* LiSr2PSe (P6_3/mmc), neutral missing selenium atom, Se-rich: ML-r2SCAN+rVV10 E_form 5.17 eV
* Y8GaAl2 (R3c): ML-r2SCAN G 26.6 GPa
* AuGaO2 (Ibam), (010) surface: ML-r2SCAN VBM depth below vacuum 5.11 eV
* AgYMgCl6 (P-31c): ML-r2SCAN+rVV10 m_h* 2.59 m0